Rough figures, taken from calculations and perturbed at random

Calculations on a defect pair of substitutional F on the C site and substitutional vanadium on the Si site in 4H-silicon carbide with approximate HSE06 (remark: F_C–vanadium_Si(+4) may not be converged) yield a (4+/3+) defect level above the top of the valence band of -0.48 eV.
Calculations on a defect pair of substitutional Ge on the Al site and substitutional Ti on the Al site in wurtzite aluminum nitride with approximate HSE06 yield a pairing energy (isolated defects minus complex) for Ge_{Al}^- + Ti_{Al}^- ⇌ (Ge_{Al}-Ti_{Al})^2- of 0.37 eV.
Calculations on migration of the Ni interstitial in tetragonal titania (space group P4_2/mnm) (rutile, 2+ charge state, unpaired electrons: 2) with approximate r²SCAN (remark: By the program's test, r2SCAN's top is a crossing of two electronic states, and not a smooth saddle) yield a migration barrier height along [0 0 1] of 0.87 eV.
Calculations on a defect pair of substitutional Mg on the Hf site and substitutional N on the O site in polar orthorhombic hafnia (space group Pca2_1) with approximate HSE06 (remark: the host may rearrange around Mg_Hf–N_O(+5); Mg_Hf–N_O(+5) may not be converged) yield a (5+/3+) defect level above the top of the valence band of 1.23 eV.
With approximate HSE06, we obtain for a defect pair of substitutional Si on the Al site and a vacancy on the O sublattice in α-aluminum oxide (space group R-3c) (remark: Si_Al–v_O can rearrange into a lower defect) a (2+/+) defect level above the top of the valence band of 2.94 eV.
Calculations on a defect pair of substitutional Mg on the Zr site and substitutional Nb on the Zr site in monoclinic zirconium dioxide with approximate HSE06 yield a pairing energy (isolated defects minus complex) for Mg_{Zr}^2- + Nb_{Zr}^- ⇌ (Mg_{Zr}-Nb_{Zr})^3- of -0.14 eV.
Calculations on a vacancy of B next to a vacancy of N in BN (space group F-43m) with approximate HSE06 (remark: v_N can rearrange into a lower defect) yield a pairing energy (isolated defects minus complex) for neutral pair from neutral constituents of 5.51 eV.
With approximate HSE06, we obtain for a defect pair of substitutional Ti on the Hf site and a vacancy on the Si sublattice in zircon-type hafnium orthosilicate (remark: the host may rearrange around Ti_Hf–v_Si(-5); Ti_Hf–v_Si(-5) may not be converged; Ti_Hf–v_Si can rearrange into a lower defect; v_Si(-4) may not be converged; v_Si can rearrange into a lower defect) a pairing energy (isolated defects minus complex) for Ti_{Hf}^- + V_{Si}^4- ⇌ (Ti_{Hf}-V_{Si})^5- of -0.56 eV.
Calculations on a defect pair of substitutional S on the O site and the Li interstitial in alpha-quartz silicon dioxide (space group P3_221) with approximate HSE06 (remark: S_O–Li_i(+1) is lower with its parts further apart; S_O(+2) may not be converged; the host may rearrange around S_O(+2)) yield a pairing energy (isolated defects minus complex) for Fermi level at the valence band maximum of -2.06 eV.
With approximate HSE06, we obtain for a defect pair of Au at a substitutional site and Ge at a substitutional site in diamond cubic silicon a pairing energy (isolated defects minus complex) for Fermi level in the middle of the gap of -0.09 eV.
Calculations on As migration by the interstitial mechanism in C (space group Fd-3m) (diamond-cubic, charge +1, unpaired electrons: 2) with approximate r²SCAN (remark: If the spin changes on the way, to 0 unpaired electrons, the barrier in r2SCAN could be as low as 7.98 eV; If the spin changes on the way, to 0 unpaired electrons, the barrier in HSE06 could be as low as 7.86 eV) yield a migration barrier in all three dimensions of 8.72 eV.
With approximate HSE06, we obtain for a defect pair of substitutional Al on the In site and substitutional N on the O site in cubic indium(III) oxide a pairing energy (isolated defects minus complex) for Al_{In}^0 + N_{O}^+ ⇌ (Al_{In}-N_{O})^+ of 0.43 eV.
Calculations on a defect pair of substitutional Cu on the Zn site and substitutional Si on the Zn site in wurtzite zinc(II) oxide with approximate HSE06 yield a pairing energy (isolated defects minus complex) for Cu_{Zn}^0 + Si_{Zn}^2+ + e⁻ ⇌ (Cu_{Zn}-Si_{Zn})^+ of 1.28 eV.
With approximate HSE06, we obtain for a defect pair of B at a substitutional site and N at a substitutional site in alpha-germanium a (-/3-) defect level below the bottom of the conduction band of -0.31 eV.
With approximate HSE06, we obtain for a defect pair of substitutional Ga on the Hf site and substitutional La on the Hf site in monoclinic HZO (space group Pc) (ordered mixed crystal) (remark: some electrons of Ga_Hf(-3) may be the host's own; the host may rearrange around Ga_Hf(-3)) a pairing energy (isolated defects minus complex) for Fermi level at the conduction band minimum of -0.68 eV.
With approximate HSE06, we obtain for a defect pair of substitutional Ca on the Ga site and a vacancy on the Ga sublattice in α-gallium(III) nitride (remark: the host may rearrange around Ca_Ga–v_Ga(-1); Ca_Ga–v_Ga can rearrange into a lower defect) a pairing energy (isolated defects minus complex) for Ca_{Ga}^- + V_{Ga}^0 ⇌ (Ca_{Ga}-V_{Ga})^- of 1.55 eV.
Calculations on a defect pair of substitutional C on the O site and substitutional Si on the Ga site in beta-gallium(III) oxide with approximate HSE06 yield a (+/0) defect level above the top of the valence band of 3.15 eV.
With approximate HSE06, we obtain for a defect pair of substitutional Mg on the Si site and substitutional O on the N site in β-silicon nitride a pairing energy (isolated defects minus complex) for Mg_{Si}^2- + O_{N}^+ ⇌ (Mg_{Si}-O_{N})^- of 2.4 eV.
Calculations on migration of the He interstitial in cubic tungsten (space group Im-3m) (bcc) with approximate r²SCAN yield a migration barrier in all three dimensions of 0.64 eV.
With approximate HSE06, we obtain for a defect pair of substitutional Cl on the Te site and a vacancy on the Cd sublattice in zinc-blende cadmium telluride a pairing energy (isolated defects minus complex) for neutral pair from neutral constituents of 1.86 eV.
Calculations on migration of the Al interstitial in cubic scandia (space group Ia-3) (bixbyite, 3+ charge state) with approximate r²SCAN yield a migration barrier in all three dimensions of 1.55 eV.
With approximate HSE06, we obtain for a vacancy of In next to interstitial H in InGaZnO4 (space group P2/m) (an ordered alloy) (remark: the host may rearrange around v_In–H_i(0); the host may rearrange around v_In(0)) a pairing energy (isolated defects minus complex) for neutral pair from neutral constituents of 3.11 eV.